Machine-learning estimates, not calculations

Q: What does surrogate r2SCAN+rVV10 give for an Ir(001)/ruthenium diboride-type RuB2(210) stack (remark: this method has passed no lab check, and failed one on pairs that react)?
A: The interfacial cleavage energy is 4.6 J/m².

Q: What does surrogate r2SCAN+rVV10 give for orthorhombic RuP2(010) grown on tetragonal Ba2OTe(001)?
A: The work of separation (WoS) is 0.5 J/m².

Q: What does surrogate r2SCAN+rVV10 give for tetragonal Ta5Si3(110) grown on C15 MgCu2(111)?
A: The work of separation (WoS) is 3.6 J/m².

Q: What does surrogate r2SCAN+rVV10 give for P4/mmm MnPd(101) on Immm LiC(112) (remark: this method failed a lab check: work of separation)?
A: The work of separation (WoS) is 1.3 J/m².

Q: What does surrogate r2SCAN+rVV10 give for fcc Ag(110) grown on CrB-type TaB(010)?
A: The work of separation (WoS) is 3 J/m².

Task: estimate the surrogate r2SCAN+rVV10 result for orthorhombic CaAg(001) grown on orthorhombic VB(010).
Answer: work of separation (WoS) 2.2 J/m²

Task: estimate the surrogate r2SCAN+rVV10 result for cubic HfW2(100) grown on trigonal Ni2In3(0001).
Answer: work of separation (WoS) 3.8 J/m²

Q: What does surrogate r2SCAN+rVV10 give for tetragonal Ta2Ni(110) grown on tetragonal Mo5Ge3(110)?
A: The work of separation (WoS) is 4.8 J/m².

Q: What does surrogate r2SCAN+rVV10 give for Au(111) on Si-ended W5Si3(110) (W5Si3 structure) (remark: this method has passed no lab check, and failed one on pairs that react)?
A: The interfacial cleavage energy is 2.3 J/m².

Task: estimate the surrogate r2SCAN+rVV10 result for a Mo(110)/tungsten carbide-type MoC(10−11) stack (remark: this method has passed no lab check, and failed one on pairs that react).
Answer: interfacial cleavage energy 4.5 J/m²

Q: What does surrogate r2SCAN+rVV10 give for Fd-3m NdMg2(111) on P-3m1 TiS2(0001) (remark: this method failed a lab check: work of separation)?
A: The work of separation (WoS) is 2.4 J/m².

Task: estimate the surrogate r2SCAN+rVV10 result for tetragonal Mo2B(101) grown on orthorhombic HfSi2(001).
Answer: work of separation (WoS) 4.1 J/m²

Task: estimate the surrogate r2SCAN+rVV10 result for rock-salt PaAs(100) grown on rhombohedral Ni3S2(10-11).
Answer: work of separation (WoS) 2.4 J/m²

Task: estimate the surrogate r2SCAN+rVV10 result for an Y(0001)/scheelite-type PbWO4(101) stack (remark: this method failed a lab check: a work of adhesion's change between two substrates).
Answer: interfacial cleavage energy 2.1 J/m²

Task: estimate the surrogate r2SCAN+rVV10 result for a Zr(0001)/FeSi-type RhSi(110) stack (remark: this method has passed no lab check, and failed one on pairs that react).
Answer: interfacial cleavage energy 4 J/m²

Q: What does surrogate r2SCAN+rVV10 give for fluorite CaF2(111) grown on tetragonal Ag2BaGeS4(100)?
A: The work of separation (WoS) is 0.5 J/m².

Q: What does surrogate r2SCAN+rVV10 give for γ-Sr2GeSe4(100) grown on orthorhombic Ag2O3(010)?
A: The work of separation (WoS) is 1.7 J/m².

Q: What does surrogate r2SCAN+rVV10 give for tetragonal NbPd3(001) grown on hexagonal Tc(0001)?
A: The work of separation (WoS) is 5.1 J/m².

Task: estimate the surrogate r2SCAN+rVV10 result for CsCl-type TbZn(110) grown on rhombohedral KErS2(10-14) (remark: this method failed a lab check: work of separation).
Answer: work of separation (WoS) 1.3 J/m²

Q: What does surrogate r2SCAN+rVV10 give for tetragonal Ba2CaWO6(110) grown on cubic SrS(100)?
A: The work of separation (WoS) is 1.3 J/m².

Task: estimate the surrogate r2SCAN+rVV10 result for I4/mmm TiGa3(112) on Fm-3m YB12(110).
Answer: work of separation (WoS) 3 J/m²

Task: estimate the surrogate r2SCAN+rVV10 result for Pm-3m NdZn(111) on I4/mmm NbPd3(101).
Answer: work of separation (WoS) 3.6 J/m²

Q: What does surrogate r2SCAN+rVV10 give for a Ba(110)/ZrO2(110) (polar orthorhombic hafnia type) stack (remark: this method failed a lab check: a work of adhesion's change between two substrates)?
A: The interfacial cleavage energy is 1.2 J/m².

Task: estimate the surrogate r2SCAN+rVV10 result for P63/mcm Ta5N6(0001) on Pm-3m TiIr3(111).
Answer: work of separation (WoS) 3.5 J/m²